{"compound": "cubic YMg(100)/loellingite FeAs2(101) contact", "method": "ML-r²SCAN+rVV10 with HSE06 band edges", "remark": "this method failed a lab check", "ΦBn [eV]": 0.76}
{"compound": "interface of Ca0.5Pb0.5HfO3 with LaAl0.25Sc0.75O3 grown on Ba0.5Sr0.5TiO3(001)", "method": "an ML model of a dielectric-dependent hybrid + SOC", "remark": "this method failed a lab check", "valence band lineup (Ca0.5Pb0.5HfO3 measured from LaAl0.25Sc0.75O3) [eV]": 1.08}